These calculated values have been blurred a little, so none is exact

Crystal, Symmetry, System, Theory, Remark, Result
aluminum nitride, -, Ti_Al-O_N, approximate HSE06, -, trap level Et − Ev (0/+1) 4.09 eV
3C-silicon carbide, F-43m, V_Si-Al_Si, approximate HSE06, Al_Si–v_Si can rearrange into a lower defect; v_Si can rearrange into a lower defect, pair binding energy (positive = bound) for EF at the CBM -0.33 eV
monoclinic hafnia, P2_1/c, W_Hf-Si_Hf, approximate HSE06, -, pair binding energy (positive = bound) for Si_Hf′ + W_Hf^× → (Si_Hf–W_Hf)′ -0.09 eV
HZO, Pc, "Li_i migration, ordered ferroelectric, charge state +1", approximate r2SCAN, -, ΔEm ([1 0 0] direction) 1.28 eV
low quartz (silica), -, B_Si-As_Si, approximate HSE06, the host may rearrange around As_Si–B_Si(-2), trap level Et − Ev (-2/0) 5.43 eV
Si2N2O, Cmc21, F on O's site next to N on O's site, approximate HSE06, the host may rearrange around F_O(0), pair binding energy (positive = bound) for neutral defects 2.71 eV
gallium nitride, -, "Cl_i migration, charge state -1", approximate r2SCAN, -, migration barrier in the (0 0 1) plane 1.04 eV
boron nitride, F-43m, "As_i migration, zinc-blende, charge state +5", approximate r2SCAN, "In r2SCAN a form with the displaced host atom further from the guest, or the host further rearranged, lies up to 1.0 eV below the lowest compact form", 3D migration energy barrier Em 7.23 eV
silicon, -, C_i-Ga_Si, approximate HSE06, -, pair binding energy (positive = bound) for EF at the CBM 0.43 eV
hexagonal La2O3, P-3m1, C on La's site, approximate HSE06, C_La(-3) can rearrange into a lower defect; C_La can rearrange into a lower defect; the host may rearrange around C_La(-3), trap level Et − Ev (-3/+1) 3.86 eV
α-quartz germania, -, N_O-F_O, approximate HSE06, the host may rearrange around F_O–N_O(+3); F_O–N_O(+3) may not be converged; F_O–N_O(+1) has rearranged away from the named sites, trap level Et − Ev (+1/+3) 0.43 eV
gallium(III) oxide, C2/m, "Fe_i migration, β-phase, charge state +2, unpaired electrons: 4", approximate HSE06, -, ΔEm ([0 1 0] direction) 0.35 eV
alpha-Al2O3, R-3c, vacancy of O next to a vacancy of O, approximate HSE06, v_O–v_O(-4) may not be converged; the host may rearrange around v_O–v_O(-4), trap level Et − Ev (-4/-2) 8.65 eV
hafnium silicate, I4_1/amd, H_i-Ti_Hf, approximate HSE06, -, pair binding energy (positive = bound) for Ti_Hf′ + H_i^• → (Ti_Hf–H_i)^× 0.46 eV
monoclinic ZrO2, P21/c, C on O's site next to Sr on Zr's site, approximate HSE06, C_O–Sr_Zr(+4) is lower with its parts further apart; the host may rearrange around C_O–Sr_Zr(+4); C_O–Sr_Zr(+4) may not be converged; C_O(+6) may not be converged, pair binding energy (positive = bound) for C_O^•••••• + Sr_Zr′′ → (C_O–Sr_Zr)^•••• 2.51 eV
beta-silicon nitride, P6_3/m, V_N-Hf_Si, approximate HSE06, some electrons of Hf_Si(-2) may be the host's own, pair binding energy (positive = bound) for EF at the CBM 0.36 eV